These calculated values have been blurred a little, so none is exact

## 4H-SiC, C_i-Ga_Si associate
approximate HSE06 results
binding energy of the complex (Ga_Si^{-} + C_i^{2+} → (Ga_Si-C_i)^{+}, positive means attraction): 1.34 eV